Rough figures, taken from calculations and perturbed at random

monoclinic HfO₂, S diffusing interstitially, q=+2
functional: approximate DFT (r2SCAN)
migration barrier (within the (1 0 0) plane): 2.41 eV

corundum Al₂O₃, Ar diffusing interstitially, q=0
functional: approximate hybrid DFT (HSE06)
remark: The lowest form's or the saddle's largest moves, in the smaller cell and then in HSE06, add up to over 0.8 Å, so HSE06's value is less sure
migration barrier (within the (0 0 1) plane): 1.38 eV

C (Fd-3m), S on C's site next to S on C's site
functional: approximate hybrid DFT (HSE06)
remark: S_C–S_C(+3) may not be converged
transition level below conduction band (+3/+2): 5.12 eV

beta-CSi, B(Si)-B(C)
functional: approximate hybrid DFT (HSE06)
transition level above valence band (0/-1): 0.87 eV

HfZrO4 (Pc), W on Hf's site next to interstitial O, an ordered alloy
functional: approximate hybrid DFT (HSE06)
remark: W_Hf–O_i(-6) may not be converged; some electrons of W_Hf–O_i(-6) may be the host's own; some electrons of W_Hf(-4) may be the host's own
binding energy (positive if they attract) (W_Hf(-4) + O_i(-2) → W_Hf–O_i(-6)): 0.31 eV

cubic O₃Y₂ (Ia-3), Oᵢ-Hf(Y)
functional: approximate hybrid DFT (HSE06)
binding energy (positive if they attract) (between neutral defects): 2.89 eV

GaN, Mn(Ga)-C(Ga)
functional: approximate hybrid DFT (HSE06)
transition level above valence band (+2/+1): 0.5 eV

zircon-type O₄SiZr, Sb diffusing interstitially, q=-1
functional: approximate DFT (r2SCAN)
migration barrier (along [0 0 1]): 0.16 eV

AlN, V(N)-Ga(Al)
functional: approximate hybrid DFT (HSE06)
transition level above valence band (-1/-2): 5.2 eV

h-BN (P6₃/mmc), V(B)-Al(B)
functional: approximate hybrid DFT (HSE06)
remark: Al_B–v_B(-2) has rearranged away from the named sites; Al_B–v_B(-3) has rearranged away from the named sites; Al_B–v_B(-3) may not be converged
transition level above valence band (-2/-3): 5.06 eV

beta-N₄Si₃, Hᵢ-B(Si)
functional: approximate hybrid DFT (HSE06)
binding energy (positive if they attract) (B_Si(-1) + H_i(+1) → B_Si–H_i(0)): 1.6 eV

alpha-quartz GeO₂, N(O)-F(O)
functional: approximate hybrid DFT (HSE06)
remark: the host may rearrange around F_O–N_O(+3); F_O–N_O(+3) may not be converged; the host may rearrange around N_O(+2)
binding energy (positive if they attract) (F_O(+1) + N_O(+2) → F_O–N_O(+3)): -0.75 eV